formula; space group; functional; result
CsCd2BiBr8; Cc; ML-r2SCAN and r2SCAN+rVV10; highest LO frequency of the IR-active modes 201 1/cm
Ba8RhAs3Br4; P-1; ML-r2SCAN + spin-orbit coupling; r2SCAN band gap with spin-orbit coupling 1.6 eV